ML estimates

crystal  method  free energy of segregation to grain boundaries [eV]
Pt in Au at 600 K  ML-r2SCAN  -0.06
N in Cu at 700 K  ML-r2SCAN  -0.59
Pt host with Zr solute at T = 650 K  ML-r2SCAN  -0.17
Co host with Sb solute at T = 850 K  ML-r2SCAN  -0.66
Rh host with Mn solute at T = 500 K  ML-r2SCAN  -0.14
W host with Ba solute at T = 400 K  ML-r2SCAN  -3.05
La in Ti at 650 K  ML-r2SCAN  -0.43
Pt host with Bi solute at T = 450 K  ML-r2SCAN  -0.74
Al host with S solute at T = 850 K  ML-r2SCAN  -1.02
Ni host with Br solute at T = 450 K  ML-r2SCAN  -1.30
Hf in Ag at 650 K  ML-r2SCAN  -0.09
H in hcp Co at 600 K  ML-r2SCAN  -0.17
N in hcp Co at 600 K  ML-r2SCAN  -0.52
Ag host with Mn solute at T = 800 K  ML-r2SCAN  -0.01
Ta host with Re solute at T = 650 K  ML-r2SCAN  -0.14
Sn-doped hcp-Co at 600 K  ML-r2SCAN  -0.56
Pt host with C solute at T = 900 K  ML-r2SCAN  -0.31
Au in Pd at 500 K  ML-r2SCAN  -0.17
Ir host with N solute at T = 600 K  ML-r2SCAN  -1.17
Pd host with V solute at T = 450 K  ML-r2SCAN  -0.10
Al host with B solute at T = 550 K  ML-r2SCAN  -0.82
Al host with Br solute at T = 750 K  ML-r2SCAN  -1.61
Y in Au at 700 K  ML-r2SCAN  -0.41
Ni host with Zr solute at T = 850 K  ML-r2SCAN  -1.11